Predictions of a model fitted to DFT (not simulated directly)

Q: What does ML-r²SCAN+rVV10 give for C9H6P2O (space group #2)?
A: The splitting of the top two valence bands is 0.022 eV.

Q: What does ML-r2SCAN meta-GGA give for YAgMgTe3 (space group #82)?
A: The splitting of the top two valence bands is 0.082 eV.

Q: What does ML-r²SCAN+rVV10 give for CsK2PbCl5 (space group Immm)?
A: The splitting of the top two valence bands is 1.371 eV.

Task: estimate the ML-r²SCAN+rVV10 result for RbCs3Ag2Bi2 (space group #6).
Answer: splitting of the top two valence bands 0.221 eV

Q: What does ML-r²SCAN+rVV10 give for C24H26Sb4 (space group #2)?
A: The splitting of the top two valence bands is 0.257 eV.

Task: estimate the ML-r²SCAN+rVV10 result for C18H16BrBi2OP (space group #2).
Answer: splitting of the top two valence bands 0.012 eV

Task: estimate the ML-r2SCAN meta-GGA result for Cs3RbMn2Fe2H12 (space group #15).
Answer: splitting of the top two valence bands 0.010 eV

Q: What does ML-r2SCAN meta-GGA give for KVO2F2 (space group #14)?
A: The splitting of the top two valence bands is 0.004 eV.

Q: What does ML-r²SCAN+rVV10 give for K2Ca2AsP (space group #99)?
A: The splitting of the top two valence bands is 0.000 eV.

Task: estimate the ML-r2SCAN meta-GGA result for Zr3Pd3Sb4 (space group #220).
Answer: splitting of the top two valence bands 0.000 eV

Task: estimate the ML-r²SCAN+rVV10 result for Ba4SiP4 (space group #164).
Answer: splitting of the top two valence bands 0.033 eV

Q: What does ML-r2SCAN meta-GGA give for TlInCl2 (space group #198)?
A: The splitting of the top two valence bands is 0.253 eV.

Q: What does ML-r2SCAN meta-GGA give for Mg2P6O17 (space group #4)?
A: The splitting of the top two valence bands is 0.002 eV.

Task: estimate the ML-r²SCAN+rVV10 result for boron triiodide (space group #176).
Answer: splitting of the top two valence bands 0.002 eV

Task: estimate the ML-r2SCAN meta-GGA result for NaGaP4O12 (space group #14).
Answer: splitting of the top two valence bands 0.001 eV

Task: estimate the ML-r²SCAN+rVV10 result for NiGeS3 (space group C2/m).
Answer: splitting of the top two valence bands 0.130 eV

Q: What does ML-r2SCAN meta-GGA give for LiBaIrF6 (space group #216)?
A: The splitting of the top two valence bands is 0.000 eV.

Q: What does ML-r²SCAN+rVV10 give for AgGa5Se8 (space group #111)?
A: The splitting of the top two valence bands is 0.001 eV.

Q: What does ML-r2SCAN meta-GGA give for LaBiIn2O6 (space group #146)?
A: The splitting of the top two valence bands is 0.578 eV.

Task: estimate the ML-r²SCAN+rVV10 result for K2NaTl3InAuCl10 (space group P1).
Answer: splitting of the top two valence bands 0.252 eV

Q: What does ML-r2SCAN meta-GGA give for Cs2BO2(OH) (space group #62)?
A: The splitting of the top two valence bands is 0.001 eV.

Task: estimate the ML-r2SCAN meta-GGA result for TbPdSb (space group F-43m).
Answer: splitting of the top two valence bands 0.000 eV

Task: estimate the ML-r²SCAN+rVV10 result for Mg3CaCl8 (space group R-3m).
Answer: splitting of the top two valence bands 0.057 eV

Q: What does ML-r2SCAN meta-GGA give for Ba2GeSO6 (space group #60)?
A: The splitting of the top two valence bands is 0.000 eV.

Q: What does ML-r²SCAN+rVV10 give for K3Na3Te2Se (space group #71)?
A: The splitting of the top two valence bands is 0.004 eV.

Q: What does ML-r²SCAN+rVV10 give for potassium bismuthide (space group #225)?
A: The splitting of the top two valence bands is 0.000 eV.

Q: What does ML-r2SCAN meta-GGA give for K2CoAsO4 (space group #131)?
A: The splitting of the top two valence bands is 0.035 eV.

Q: What does ML-r²SCAN+rVV10 give for (H3O)4HfTaF12 (space group #2)?
A: The splitting of the top two valence bands is 0.928 eV.

Q: What does ML-r²SCAN+rVV10 give for PdC4N2H6Cl2 (space group #14)?
A: The splitting of the top two valence bands is 0.003 eV.

Q: What does ML-r2SCAN meta-GGA give for Cs2KAl3F12 (space group #166)?
A: The splitting of the top two valence bands is 0.000 eV.

Q: What does ML-r2SCAN meta-GGA give for MgSi2B12 (space group #57)?
A: The splitting of the top two valence bands is 0.005 eV.

Task: estimate the ML-r²SCAN+rVV10 result for C16H18S2Cl9 (space group #1).
Answer: splitting of the top two valence bands 0.575 eV